Predictions of a model fitted to DFT for real and hypothetical materials:

We ran ML-r2SCAN on Ni2PtAu3Si4 (P-4m2) and found that its cohesive energy is 4.6 eV/atom. When Sc15Se4O12 (P3) is calculated with ML-r2SCAN, the cohesive energy is 6.3 eV/atom. When Al2Cu2Ni2Pd (P4mm) is calculated with ML-r2SCAN, the cohesive energy is 4.5 eV/atom. We ran ML-r²SCAN+rVV10 on rhombohedral Al1 Cu3 O6 (R-3m, no. 166) and found that its cohesive energy is 4.5 eV/atom. We ran ML-r2SCAN on Hg2Sc2S5 (Cm) and found that its cohesive energy is 3.9 eV/atom. When tetragonal Au2 In1 Sc1 Y2 (P4/mmm, no. 123) is calculated with ML-r2SCAN, the cohesive energy is 4.4 eV/atom. When tetragonal Au3 Co20 Ta1 Y37 (P4/nmm, no. 129) is calculated with ML-r2SCAN, the cohesive energy is 4.5 eV/atom. We ran ML-r²SCAN+rVV10 on trigonal La2 O11 Sb3 Tl1 (P3m1, no. 156) and found that its cohesive energy is 5.2 eV/atom. When orthorhombic Sc2 Se5 (Fmmm, no. 69) is calculated with ML-r²SCAN+rVV10, the cohesive energy is 4.4 eV/atom. When rhombohedral La1 N1 Zn1 (R-3m, no. 166) is calculated with ML-r2SCAN, the cohesive energy is 4.3 eV/atom. When monoclinic Al3 Se2 (C2/c, no. 15) is calculated with ML-r2SCAN, the cohesive energy is 3.7 eV/atom. When Ni4GeTe2 (R-3m) is calculated with ML-r2SCAN, the cohesive energy is 4.0 eV/atom. We ran ML-r2SCAN on orthorhombic gadolinium tritelluride (Cmcm, no. 63) and found that its cohesive energy is 3.8 eV/atom. When SrAu2Ir2 (P4/nmm) is calculated with ML-r²SCAN+rVV10, the cohesive energy is 5.1 eV/atom. We ran ML-r²SCAN+rVV10 on trigonal O5 Os1 P2 (P321, no. 150) and found that its cohesive energy is 5.4 eV/atom. When trigonal C9 Ta7 (P321, no. 150) is calculated with ML-r2SCAN, the cohesive energy is 8.0 eV/atom.